Machine-learning estimates, not calculations

[estimated HSE06] diamond, interstitial F with Mg occupying one C site as its nearest neighbour: association energy for Mg_C(0) + F_i(-1) → Mg_C–F_i(-1) = 2.72 eV
[ML-predicted HSE06] polar orthorhombic HfO2, complex of an interstitial O atom and the La_Hf substitutional defect at nearest-neighbour separation: binding energy with the Fermi level at the conduction band's bottom = 0.37 eV
[estimated HSE06] β-Si3N4, Lu at a Si site paired with Sr at a Si site: binding energy associated with Lu_Si(+1) + Sr_Si(+1) → Lu_Si–Sr_Si(+2) = 1.06 eV
[ML-predicted HSE06] orthorhombic Si2N2O, Hf replacing a Si atom next to N substituting for O: pair binding energy at total charge -1 = -0.17 eV
[estimated HSE06] α-quartz SiO2, Ag in place of one Si atom paired with Re in place of one Si atom: pair binding energy (Ag_Si(-3) + Re_Si(0) → Ag_Si–Re_Si(-3)) = 0.65 eV
[ML-predicted HSE06] rutile TiO2, Cu on Ti's site next to a vacancy of Ti: reaction energy gain for Cu_Ti(-2) + v_Ti(-4) → Cu_Ti–v_Ti(-6) = -0.2 eV
[ML-HSE06] InGaZnO4 [P2/m], Sn_Zn substitutional defect as a nearest neighbour of an extra Mn atom between lattice sites, an ordered alloy: binding energy (attraction positive) for Sn_Zn(+2) + Mn_i(0) → Sn_Zn–Mn_i(+2) = 0.1 eV
[surrogate HSE06] diamond cubic Si, nearest-neighbor pair of interstitial Cl and Zn in place of one Si atom: association energy for Zn_Si(-2) + Cl_i(+1) → Zn_Si–Cl_i(-1) = 1.51 eV
[ML-predicted HSE06] bixbyite In2O3 [Ia-3], complex of C replacing an In atom and F on the O site: binding energy in the neutral charge state = 0.7 eV
[ML-predicted HSE06] zinc-blende InP, La_In-V_In complex: binding energy for all-neutral constituents = 0.54 eV
[ML-predicted HSE06] cubic Y2O3 [Ia-3], Ba_Y-P_Y complex: defect-pair binding energy for Ba_Y(-1) + P_Y(-2) → Ba_Y–P_Y(-3) = 0.01 eV
[surrogate HSE06] wurtzite ZnO, Ga replacing a Zn atom paired with an extra, interstitial F atom: binding energy (Fermi level at mid-gap) = 0.64 eV
[ML-predicted HSE06] Hf0.5Zr0.5O2 in hafnia's polar orthorhombic form, with Hf and Zr in alternate (001) planes, nearest-neighbour configuration of a single F atom replacing O and Ag substituting for Hf: association energy for Ag_Hf(-2) + F_O(+1) → Ag_Hf–F_O(-1) = 0.9 eV
[ML-estimated HSE06] hafnon, HfSiO4, one K atom in an interstitial position with the P-on-O substitution as its nearest neighbour: binding energy at E_F = the valence band's top = -1.53 eV
[ML-estimated HSE06] corundum (Al2O3), nearest-neighbor pair of Sn at an Al site and a Ca_Al substitution: E_B (neutral) = 5.57 eV
[surrogate HSE06] 2H-AlN, Mg on Al's site next to interstitial Na: binding energy (positive if they attract) (between neutral defects) = 5.7 eV
[ML-HSE06] β-Ga2O3, complex of a tellurium atom occupying an oxygen site and an extra, interstitial fluorine atom: neutral binding energy = 1.23 eV
[ML-predicted HSE06] wurtzite GaN [P63mc], nearest-neighbor pair of an extra, interstitial Ni atom and S in place of one N atom: binding energy (positive if they attract) (S_N(+1) + Ni_i(0) → S_N–Ni_i(+1)) = 0.05 eV
[ML-estimated HSE06] monoclinic ZrO2, C_Zr substitutional defect next to B substituting for Zr: binding energy associated with B_Zr(0) + C_Zr(+1) → B_Zr–C_Zr(+1) = 1.38 eV
[ML-HSE06] bulk 2H-MoS2, Lu on Mo's site next to Zn on Mo's site: pair binding energy at total charge -2 = 0.05 eV
[estimated HSE06] BN [F-43m], As replacing a B atom next to F in place of one N atom: energy released by the reaction As_B(0) + F_N(-2) → As_B–F_N(-2) = 4.15 eV
[ML-estimated HSE06] rutile SnO2 [P42/mnm], one Mn atom in an interstitial position immediately neighbouring As at a site normally held by Sn: complex binding energy for total charge +4 = -0.57 eV
[ML-estimated HSE06] 4H-SiC [P63mc], F_i-N_i complex: fixed-charge binding energy (q = +1) = 1.81 eV
[ML-estimated HSE06] 2H-WS2, Ni at an interstitial site immediately neighbouring Si at a site normally held by W: energy gain upon Si_W(-2) + Ni_i(0) → Si_W–Ni_i(-2) = 0.55 eV
[ML-HSE06] cubic BAs, Y at a site normally held by B and substitutional W on the B site side by side: association energy for W_B(+2) + Y_B(0) → W_B–Y_B(+2) = 0.2 eV
[surrogate HSE06] rhombohedral LaAlO3 [R-3c], As on La's site next to Mn on Al's site: binding energy of the +2 complex = 0.53 eV
[ML-predicted HSE06] zinc-blende ZnTe, Cu at an interstitial site adjacent to O occupying one Te site: binding energy at E_F = mid-gap = 0.27 eV
[surrogate HSE06] hexagonal La2O3 [P-3m1], Be_La-Ni_i complex: binding energy evaluated at the conduction band's bottom = 0.99 eV
[ML-HSE06] zinc-blende GaAs, nearest-neighbour pair of the Mn interstitial and the B-on-Ga substitution: binding energy associated with B_Ga(0) + Mn_i(0) → B_Ga–Mn_i(0) = 0.21 eV
[ML-HSE06] zinc-blende CdTe [F-43m], La_Cd-Cr_i pair: binding energy with pair and constituents neutral = 0.22 eV
[ML-HSE06] ceria (CeO2), Sn replacing a Ce atom beside Mg on the Ce site: energy lowering upon pairing, Mg_Ce(-2) + Sn_Ce(0) → Mg_Ce–Sn_Ce(-2) = 0.31 eV
[estimated HSE06] cubic GaSb, Li on Ga's site next to N on Sb's site: binding energy (positive if they attract) (between neutral defects) = 0.71 eV